Approximate values from a learned model (not first-principles results)

ML-DFT-r2SCAN run on film of largely disordered AuTi on Al₂O₃ (remark: a learned potential made the glass; this method failed a lab check) finished: metal gate effective work function = 4.02 eV